Estimates for ideal, clean interfaces

MgMoN2 (0001) covered by Cr (100) by ML-predicted r2SCAN+rVV10 (remark: this method failed a lab check: work of separation) => work of separation per unit area 1.44 J m-2
Nb2B3 (010) covered by BaPd (111) by ML-predicted r2SCAN+rVV10 => work of separation per unit area 2.37 J m-2